Estimated by a model fitted to DFT

Formula  Space group  System  Functional  Remark  Result
4H-silicon carbide  -  Cl<sub>C</sub>-Ni<sub>i</sub>  ML-HSE06  shallow levels aren't counted  E<sub>CBM</sub> - E(3+/2+) 2.03 eV
HfO2  Pca21  As migration by the interstitial mechanism, polar orthorhombic, charge +1  ML-r2SCAN  -  migration barrier 1.35 eV